Machine-learning estimates, not calculations

Calculations on PtSi(011)/CuAlSe2(103) with surrogate r²SCAN+rVV10 (remark: this method failed a lab check: work of separation) yield a work per unit area to separate the interface into two free surfaces of 1.25 J m-2.
With surrogate r²SCAN+rVV10, we obtain for SrTiO3(100)/InGaP2(100) [zincblende (110)] a work per unit area to separate the interface into two free surfaces of 0.76 J m-2.
With surrogate r²SCAN+rVV10, we obtain for IrSi(011)/tetragonal BaTiO3(110) (remark: this method failed a lab check: work of separation) a work per unit area to separate the interface into two free surfaces of 1.62 J m-2.
Calculations on TiSi2(010) (Fddd)/SrNbO3(010) with surrogate r²SCAN+rVV10 yield a work per unit area to separate the interface into two free surfaces of 1.86 J m-2.
Calculations on LaRh(010)/Re(10-10) with surrogate r²SCAN+rVV10 yield a work per unit area to separate the interface into two free surfaces of 2.93 J m-2.
With surrogate r²SCAN+rVV10, we obtain for Fm-3m ScSe(100) on P63/mmc TiSe(10-10) a work per unit area to separate the interface into two free surfaces of 0.42 J m-2.
With surrogate r²SCAN+rVV10, we obtain for Si(100)/As2O5(100) a work per unit area to separate the interface into two free surfaces of 2.9 J m-2.
Calculations on Ca2Ta2O7(100)/CdP2(100) with surrogate r²SCAN+rVV10 yield a work per unit area to separate the interface into two free surfaces of 0.83 J m-2.
Calculations on Ni3Sn4(100)/MoN(10-10) with surrogate r²SCAN+rVV10 yield a work per unit area to separate the interface into two free surfaces of 2.39 J m-2.
With surrogate r²SCAN+rVV10, we obtain for NbTe2(20-1)/ZrNi3(10-10) a work per unit area to separate the interface into two free surfaces of 1.91 J m-2.
Calculations on Al(111)/RbHoS2(0001) with surrogate r²SCAN+rVV10 (remark: this method failed a lab check: work of separation) yield a work per unit area to separate the interface into two free surfaces of 0.21 J m-2.
With surrogate r²SCAN+rVV10, we obtain for CrO2(110)/TiB(001) a work per unit area to separate the interface into two free surfaces of 5.44 J m-2.